Formula	Functional	Valence offset (film less substrate) [eV]
P63mc CdS(0001)A on P63/mmc SrCuAs(0001), fit 2	ML-r2SCAN+rVV10 with HSE06 band edges	-2.24